Machine-learning estimates, not calculations

trigonal Li₂ZrF₆(101̄0)/quartz-type AlAsO₄(101̄2)
functional: ML-r2SCAN+rVV10
work of separation: 0.63 J/m2

Pm-3m TiIr3(110) on Pm-3m HfRu(100)
functional: ML-r2SCAN+rVV10
work of separation: 5.69 J/m2